# Predictions of a model fitted to DFT for possibly hypothetical materials

(Si,Zr)O$_{x}$-inserted amorphous SiO$_{2}$/HfO$_{2}$ (inserted cations: 75% Si, 25% Zr) by ML-r²SCAN (remark: a learned potential made the glass; this method failed a lab check; the HfO2 is largely crystalline) → V$_{t}$ shift -0.14 V
(Sr,W)O$_{x}$-inserted amorphous SiO$_{2}$/HfO$_{2}$ (inserted cations: 75% Sr, 25% W) by ML-r²SCAN (remark: a learned potential made the glass; this method failed a lab check; the HfO2 is largely crystalline) → V$_{t}$ shift -0.91 V